Estimated by a model fitted to DFT

With estimated HSE06, we obtain for interstitial C immediately neighbouring one H atom in an interstitial position in germanium (remark: shallow levels aren't counted) a depth of the 0/-1 level below the CBM of 0.22 eV. Calculations on the Nb-on-Ti substitution immediately neighbouring the Si_O substitutional defect in anatase TiO2 with surrogate HSE06 (remark: shallow levels aren't counted) yield a transition level below conduction band (+1/-1) of 0.55 eV. With ML-predicted HSE06, we obtain for a complex of Zn at a Si site and a Fe atom at an interstitial site in α-quartz SiO2 (remark: shallow levels aren't counted) a -1/-2 thermodynamic level below the CBM of 0.9 eV. With ML-predicted HSE06, we obtain for a nearest-neighbor pair of a Co atom at an interstitial site and a missing Hf atom in monoclinic HfO2 (remark: shallow levels aren't counted) a depth of the 0/-1 level below the CBM of 3.94 eV.